A fitted model's guesses for materials that may not exist (not calculations).

According to ML-r²SCAN, Mg<sub>6</sub>Bi<sub>5</sub>Zn in P2/m has an intensity reflection coefficient at 450 nm of 59.8 %.